Compound, Symmetry, System, Method, Remark, Result
CsK5Mg6F18, P4/mmm, -, ML-r2SCAN, -, r2SCAN electronic dielectric constant 2.03
rhombohedral MoS2 (0001) covered by Na (100), -, -, ML-r2SCAN+rVV10, this method failed a lab check, work of interfacial separation 0.70 J/m^2
ScTaO4 (010) covered by La2SiO5 (010), -, -, ML-r2SCAN+rVV10, this method failed a lab check, work of interfacial separation 1.18 J/m^2
antiferroelectric orthorhombic PbHfO3 (001) covered by Mg3P2 (110), -, -, ML-r2SCAN+rVV10, this method failed a lab check, work of interfacial separation 1.39 J/m^2
melt-quenched amorphous hafnium scandium boron calcium oxynitride (Hf0.47Sc0.27B0.21Ca0.05O1.12N0.393), -, -, ML-r2SCAN+rVV10, a learned potential made the glass, Young's modulus 131 GPa
Ba4As2O (001) on a GeSb2Te4 (0001) substrate, -, -, ML-r2SCAN+rVV10 with HSE06 band edges, -, hole barrier from the film into the substrate 0.16 eV
ZnAl2ZrN4, Pc, nickel-for-zirconium substitution, "an ML model of the study of a defect (r2SCAN, against HSE06's band edges)", further charges may be stable, defect formation enthalpy at mid-gap EF under the growth conditions most favourable to the defect 3.45 eV
CaAgScTe3, C2/m, Te vacancy, ML-DD-RSH-CAM, further charges may be stable, (0/+) level relative to the valence band maximum 0.47 eV
Ru2Si on InP(110), -, -, ML-r2SCAN, -, interfacial energy 0.79 J/m^2
β-Al1.25In0.25Ga0.5O3/β-Al1.25Ga0.75O3 on β-Al0.75Ga1.25O3(001), -, -, an ML model of a dielectric-dependent hybrid+SOC, this method failed a lab check, electron barrier from the first layer into the second layer 0.51 eV
KxAg1−xTaO3 (x = 0.5)/SrxPb1−xSnO3 (x = 0.5) heterojunction (substrate: PbTiO3(001)), -, -, an ML model of a dielectric-dependent hybrid+SOC, this method failed a lab check, hole barrier from the first layer into the second layer -0.40 eV
amorphous Si52Te48, -, -, ML-r2SCAN+rVV10, a learned potential made the glass, mass density 4.03 g/cc